Estimated by a model fitted to DFT

| Crystal | Space group | Case | Functional | Remark | Transition level above valence band (+1/0) [eV] |
|---|---|---|---|---|---|
| monoclinic HfO2 | P21/c | F on O's site next to Li on Hf's site | ML-predicted hybrid DFT (HSE06) | shallow levels aren't counted | 0.82 |